Machine-learning estimates for possibly hypothetical materials (not first-principles results).

According to ML-HSE06 hybrid DFT, Cs2SnF6 (P63mc) has an optical dielectric constant of 2.1. At the ML-r2SCAN meta-GGA level, the (210) surface of NaSrAs (Pnma) shows a γ_surf of 0.6 J/m2. At the ML-r2SCAN meta-GGA level, amorphous Si40Ge26Se34 (remark: a learned potential made the glass) shows a static dielectric constant of 13. According to ML-r2SCANh, Y16Hf15GeO56 (R-3m) has a predicted E_g of 4.7 eV.